Estimates from a network trained on simulations for real and hypothetical materials

C$_{18}$F$_{16}$ (C2/c) | ML-r2SCAN | E$_g$ (r2SCAN, no SOC) 3.18 eV